single-layer WSSe (S side down)/Ag (111); ML-r2SCAN+rVV10 with HSE06 band edges (remark: this method failed a lab check); electron Schottky barrier 0.33 eV
Co5Ni5Ag2 in P6/mmm, (20-21) surface; ML-r2SCAN; E_vac − EF 4.61 eV
Al2O7Si2 in C2/c, monoclinic, nitrogen atom occupying an oxygen lattice site (NO); ML-HSE06 (remark: further charges may be stable); acceptor ionization energy (0/-) 3.01 eV
AgCl6PdTl2 in I4/m, tetragonal; ML-r2SCAN+rVV10; predicted energy band gap 0.00 eV